Estimates for ideal, clean interfaces

NaCl-type InTe(111)/B2 PrCd(100) stack by ML-estimated r2SCAN+rVV10 → interfacial work of separation 2.26 J m⁻²